Fr2TiAsS2 (P4/n)
functional: ML-r2SCAN+rVV10
energy distance from the lowest conduction band to the next: 0.2 eV

La2LiInS5 (Cmc21)
functional: ML-DFT (r2SCAN)
energy distance from the lowest conduction band to the next: 0.2 eV

Na2SnSe3 (Cc)
functional: ML-r2SCAN+rVV10
energy distance from the lowest conduction band to the next: 0.7 eV

Ca2MgCd3Se6 (C2/m, monoclinic)
functional: ML-r2SCAN+rVV10
energy distance from the lowest conduction band to the next: 0.9 eV

Ca3SnBr4F4 (P4mm)
functional: ML-DFT (r2SCAN)
energy distance from the lowest conduction band to the next: 0.8 eV

LiGaO(SeO4) (C2/c, monoclinic)
functional: ML-DFT (r2SCAN)
energy distance from the lowest conduction band to the next: 2.0 eV

Li3BiSe3 (R-3)
functional: ML-DFT (r2SCAN)
energy distance from the lowest conduction band to the next: 0.1 eV

C8H4BrNO3 (P-1, triclinic)
functional: ML-r2SCAN+rVV10
energy distance from the lowest conduction band to the next: 0.1 eV

KNa2AgBr4 (Cmcm, orthorhombic)
functional: ML-r2SCAN+rVV10
energy distance from the lowest conduction band to the next: 0.8 eV

ordered Mg0.75Zn0.25Se (I4/mmm, tetragonal)
functional: ML-DFT (r2SCAN)
energy distance from the lowest conduction band to the next: 1.9 eV

Rb5S4F (I4/mcm, tetragonal)
functional: ML-r2SCAN+rVV10
energy distance from the lowest conduction band to the next: 0.1 eV

Ag3ZnScSe4 (P-43m, cubic)
functional: ML-DFT (r2SCAN)
energy distance from the lowest conduction band to the next: 1.3 eV